Values estimated by a neural network for possibly hypothetical materials:

formula; symmetry; case; functional; remark; result
SrBa5O6; C2/m, no. 12; chlorine-on-oxygen substitution; ML-r2SCAN with HSE06 band edges; further charges may be stable; E(+/0) - E_VBM 3.47 eV
Sr0.5Pb0.5GeO3/NaTaO3 on SrTiO3(001); -; -; an ML model of a dielectric-dependent hybrid + SOC; this method failed a lab check; hole barrier from Sr0.5Pb0.5GeO3 into NaTaO3 1.14 eV